RuCrLaSrO6 (space group P2_1) was studied in ML-DFT-r2SCAN, where its static k value equals 24.2.
LiBC2O6 (space group C2) was studied in ML-DFT-r2SCAN, where its static k value equals 4.82.
Within ML-r2SCAN and PBEsol+U, CrON (space group C2/m) is found to have a static k value of 28.8.
Si5Sn3Ge2O20 (space group C2) was studied in ML-r2SCANh, where its static k value equals 7.7.
Ba3P2 (space group P4_32_12) was studied in ML-DFT-r2SCAN, where its static k value equals 20.0.
Ba2InO3Cl (space group P4/nmm) was studied in ML-DFT-r2SCAN, where its static k value equals 19.3.
Within ML-r2SCAN and r2SCAN+rVV10, RbI (space group Fm-3m) is found to have a static k value of 4.67.
Within ML-DFT-r2SCAN, ZnBa2SbP (space group Cmc2_1) is found to have a static k value of 18.1.
Within ML-r2SCAN+U and HSE06, SnFeLaSrO6 (space group Pc) is found to have a static k value of 23.4.
Within ML-r2SCAN and r2SCAN+rVV10, CH3NH3VO2·H2O (space group P21) is found to have a static k value of 5.03.
Within ML-DFT-r2SCAN, RbZr2Ta3O12 (space group R-3c) is found to have a static k value of 21.5.
Within ML-r2SCAN, with HSE06's ε∞, Gd2Zr2O7 (space group Fd-3m) is found to have a static k value of 40.6.
Fe2OSe2 (space group Cmc2_1) was studied in ML-r2SCAN and r2SCAN+rVV10, where its static k value equals 11.6.
Sr2PdHfO6 (space group Fm-3m) was studied in ML-DFT-r2SCAN, where its static k value equals 24.1.
Within ML-DFT-r2SCAN, BiTlRb2F6 (space group P2_1/c) is found to have a static k value of 13.9.
Within ML-DFT-r2SCAN, K3TlO2 (space group P-42c) is found to have a static k value of 9.6.
Within ML-r2SCAN and r2SCAN+rVV10, SnSbBS4 (space group P2_1) is found to have a static k value of 24.0.
Within ML-r2SCAN and r2SCAN+rVV10, Ba2MgS3 (space group P-3m1) is found to have a static k value of 16.9.
Within ML-DFT-r2SCAN, Zn4Na10Si4O17 (space group P-43m) is found to have a static k value of 6.6.
ScYTe3 (space group P23) was studied in ML-r2SCAN and r2SCAN+rVV10, where its static k value equals 19.7.
NaMgIrH6 (space group R-3m) was studied in ML-DFT-r2SCAN, where its static k value equals 8.6.
Within ML-DFT-r2SCAN, LuBi7Sb8O32 (space group C2) is found to have a static k value of 28.5.
C10H18FN7STe (space group P-1) was studied in ML-r2SCAN and r2SCAN+rVV10, where its static k value equals 4.66.
Zr15WO32 (space group P1) was studied in ML-r2SCAN+U and HSE06, where its static k value equals 20.1.